TiAl(101) on top of BaWO4(001) by ML-r2SCAN+rVV10 with HSE06 band edges → electron barrier 1.36 eV
PbSnO3/LaLuO3 heterojunction on a (001) SrSn0.5Ti0.5O3 substrate by an ML model of a dielectric-dependent hybrid + spin-orbit coupling (remark: this method failed a lab check) → hole barrier from the first layer into the second -0.01 eV
KCu2NbSe4 (Ama2), Mo on Cu's site by ML-DD-RSH-CAM (remark: further charges may be stable) → transition level above valence band (0/-1) 2.54 eV
PbZr0.5Sn0.5O3/PbSnO3 heterojunction on a (001) SrSn0.75Ti0.25O3 substrate by an ML model of a dielectric-dependent hybrid + spin-orbit coupling (remark: this method failed a lab check) → electron barrier from the first layer into the second -0.42 eV
Ni(Al4H6N8)(N3)2 (No. 2), (023) face by ML-RPBE → adsorption energy of H by RPBE -0.54 eV
amorphous Hf50Al31Si19 oxynitride with 50% N by ML-r2SCAN+rVV10 (remark: a learned potential made the glass) → density 7.00 g/cm³
Sn (I4/mmm), dilute Si solute by ML-r2SCAN → heat of solution from its element 1.04 eV
Mo(110) on top of MgAl2O4(001) by ML-r2SCAN+rVV10 with HSE06 band edges → electron barrier 2.84 eV